In place of calculations or measurements, all entries below give a machine-learned model's estimate of what the named method would yield. Some random noise has been added.

With surrogate DFT-r2SCAN, the relaxed work of separation (cost per unit area of detaching the film, with the impurity on the more favourable face) for the Rh (111)-on-La₂SiO₅ (100) (X1 oxyorthosilicate structure) interface carrying Cl impurities at 1.0e15 cm⁻² (remark: not checked against measurements) is 0.6 J m-2.
The surrogate r²SCAN+rVV10 data give the relaxed work of separation (impurity left on the energetically preferred surface) for Cu (111) on HfSiO₄ (100) (zircon structure) with Mn at a coverage of 0.14 ML between them (remark: this method failed a lab check: a work of adhesion's change between two substrates) as about 1.2 J m-2.
For reference, the surrogate DFT-r2SCAN relaxed separation work (lower of the values for leaving the impurity on the film or on the substrate) for Co (0001) on TiO₂ (101) (rutile structure) with 4.0e14 atoms/cm² of F where the two meet (remark: not checked against measurements) is about 1.09 J m-2.
Turning to an interface holding O at a dose of 5.4e14 cm^-2 between Pd (001) and MoC (101̄0) (tungsten carbide structure) (remark: this method has passed no lab check, and failed one on pairs that react), the surrogate r²SCAN+rVV10 work of adhesion (energy per area to part the interface into relaxed surfaces, leaving the impurity where the energy is lower) amounts to about 2.30 J m-2.
Result for the interface between NiAl (110) and YOF (0001) (rhombohedral oxyfluoride structure) containing a sheet density of 6.0e14 Cl atoms per cm² (remark: not checked against measurements), surrogate DFT-r2SCAN level, relaxed work of separation (impurity left on the energetically preferred surface): 0.05 J m-2.
If surrogate r²SCAN+rVV10 is used for Si-terminated CoSi (111) (FeSi structure) coated with Au (001), with S at 3.0 atoms per nm² at the boundary (remark: this method has passed no lab check, and failed one on pairs that react), the resulting interfacial work of separation (both surfaces relaxed, impurity retained by the one that binds it more strongly) is 1.8 J m-2.
Density functional theory with surrogate r²SCAN+rVV10 puts the relaxed work of adhesion for the Al₃Sc (111)-on-TiSi₂ (001) (C49 structure) interface carrying B at a dose of 1.1e15 cm^-2 (remark: this method has passed no lab check, and failed one on pairs that react) at 2.33 J m-2.
The surrogate r²SCAN+rVV10 data give the relaxed work of separation (cost per unit area of detaching the film, with the impurity on the more favourable face) for the interface between TiN (001) and WC-terminated W₂C (110) (ζ-Fe2N structure) containing Zr impurities at 7.5e14 cm⁻² (remark: this method has passed no lab check, and failed one on pairs that react) as 2.22 J m-2.
Applied to Mo (110) in contact with LaOCl (001) (matlockite structure) across an interface containing S at an areal density of 3.6 nm^-2 (remark: not checked against measurements), surrogate DFT-r2SCAN gives the film-substrate work of separation (including relaxation, with the impurity remaining on the surface where it is more stable) as about 0.14 J m-2.
The table lists the surrogate r²SCAN+rVV10 work of separation (relaxed, with the impurity staying on whichever surface gives the lower energy) for the interface between Ag (001) and RuB₂ (110) (ruthenium diboride structure) containing 6.1 atoms of C per square nanometre (remark: this method has passed no lab check, and failed one on pairs that react) as 1.6 J m-2.
Checked the surrogate DFT-r2SCAN film-substrate work of separation (including relaxation, with the impurity remaining on the surface where it is more stable) for Ag (111) on PtCoO₂ (011̄2) (delafossite structure) with 1.3e15 B atoms per square centimetre between them (remark: not checked against measurements) and got 1.0 J m-2.
For RuO₂ (100) (rutile structure) coated with Pd (111), with N at an areal density of 10.1 nm^-2 at the boundary (remark: this method has passed no lab check, and failed one on pairs that react), the surrogate r²SCAN+rVV10 interfacial work of separation is 0.5 J m-2.
At the surrogate r²SCAN+rVV10 level, the relaxed adhesion energy (work per area to split the interface, minimized over which surface keeps the impurity) for Ir (111) in contact with PtCoO₂ (112̄0) (delafossite structure) across an interface containing C at 0.44 monolayer coverage (remark: this method has passed no lab check, and failed one on pairs that react) is 2.20 J m-2.
With the surrogate r²SCAN+rVV10 functional, the relaxed work of separation for Ru (0001) on MgGa₂O₄ (001) (spinel structure) with a sheet density of 9.4e14 S atoms per cm² trapped beneath the film (remark: this method failed a lab check: a work of adhesion's change between two substrates) works out to 0.5 J m-2.
Next is the Cu (111)/MoO₃ (100) (molybdite structure) interface after the addition of 5.8 atoms/nm² of H (remark: not checked against measurements), where surrogate DFT-r2SCAN puts the relaxed work of separation at 0.6 J m-2.
The value we adopt for the surrogate DFT-r2SCAN relaxed film-substrate work of separation of a film of Pd (111) on ZnWO₄ (010) (wolframite structure) with Cl at 1/3 monolayer coverage at the interface (remark: not checked against measurements) is 0.1 J m-2.
The value we adopt for the surrogate DFT-r2SCAN relaxed separation energy per unit area of the Pt (001)/RuO₂ (110) (rutile structure) interface after the addition of 5.1e14 atoms/cm² of B (remark: not checked against measurements) is 1.6 J m-2.
